Machine-learning estimates, not calculations

When the iron-phosphorus pair (Fe_Ga–P_Ga) in monoclinic Ga2O3 is calculated with ML-predicted HSE (remark: shallow levels aren't counted), the E(+1/+2) - E_VBM is 2.85 eV. We ran surrogate HSE on the beryllium-hafnium pair (Be_Zr–Hf_Zr) in m-ZrO2 (remark: shallow levels aren't counted) and found that its E(-2/0) - E_VBM is 1.41 eV. We ran ML-estimated HSE on the fluorine-selenium pair (F_C–Se_Si) in 4H-SiC (remark: shallow levels aren't counted) and found that its E(0/+1) - E_VBM is 2.47 eV. We ran ML-estimated HSE on the gallium-lithium pair (Ga_Al–Li_i) in theta-Al2O3 (remark: shallow levels aren't counted) and found that its E(-1/+1) - E_VBM is 5.93 eV. When the boron-fluorine pair (B_Ga–F_P) in gallium phosphide GaP is calculated with surrogate HSE (remark: shallow levels aren't counted), the E(-2/0) - E_VBM is 2 eV. When As on Ge's site next to interstitial Cl in diamond-cubic Ge [Fd-3m] is calculated with ML-HSE (remark: shallow levels aren't counted), the E(0/+1) - E_VBM is 0.33 eV. When the sulfur-oxygen pair (S_O–O_i) in c-In2O3 is calculated with estimated HSE (remark: shallow levels aren't counted), the E(0/+2) - E_VBM is 2.06 eV. When Ge on Si's site next to Pd on Si's site in diamond cubic Si [Fd-3m] is calculated with ML-HSE (remark: shallow levels aren't counted), the E(+1/+2) - E_VBM is 0.02 eV. We ran ML-estimated HSE on P on Si's site next to interstitial Li in alpha-quartz SiO2 [P3221] (remark: shallow levels aren't counted) and found that its E(-2/0) - E_VBM is 7.59 eV. When the arsenic-zinc pair (As_O–Zn_Y) in cubic Y2O3 [Ia-3, cubic] is calculated with estimated HSE (remark: shallow levels aren't counted), the E(+2/+4) - E_VBM is 1.4 eV. When As on N's site next to Cu on B's site in h-BN is calculated with estimated HSE (remark: shallow levels aren't counted), the E(-2/-1) - E_VBM is 4.43 eV. We ran ML-estimated HSE on the zirconium-cobalt pair (Zr_Mg–Co_i) in magnesium oxide MgO (remark: shallow levels aren't counted) and found that its E(+4/+5) - E_VBM is 0.27 eV.